Estimated by a model fitted to DFT

We ran ML-predicted r2SCAN+rVV10 on TiSi2(010) [Cmcm] on Ba3As14(011) [P21/c] (remark: this method failed a lab check: work of separation) and found that its work of separation is 1.13 J m-2. We ran ML-predicted r2SCAN+rVV10 on HfRu(110) [Pm-3m] on Mo(110) [Im-3m] and found that its work of separation is 5.69 J m-2. When InTe(111) [Fm-3m] on VH2(111) [Fm-3m] is calculated with ML-predicted r2SCAN+rVV10, the work of separation is 0.9 J m-2. When the Re(0001)/Nb-terminated Nb2AlC(0001) interface is calculated with ML-predicted r2SCAN+rVV10 (remark: this method has passed no lab check, and failed one on pairs that react), the work of separation is 5.5 J m-2. We ran ML-predicted r2SCAN+rVV10 on YPt2(110) [Fd-3m] on Pd3Te2(010) [Cmcm] and found that its work of separation is 2.86 J m-2. We ran ML-predicted r2SCAN+rVV10 on P213 PdGa(100) on Fm-3m KF(100) (remark: this method failed a lab check: work of separation) and found that its work of separation is 0.39 J m-2. We ran ML-predicted r2SCAN+rVV10 on Pd16S7(110) [I-43m] on CdZnTe2(100) [P-4m2] [zincblende (110)] (remark: this method failed a lab check: work of separation) and found that its work of separation is 1.47 J m-2. We ran ML-predicted r2SCAN+rVV10 on HoS(100) [Fm-3m] on CaZnF4(001) [I41/a] (remark: this method failed a lab check: work of separation) and found that its work of separation is 1.53 J m-2.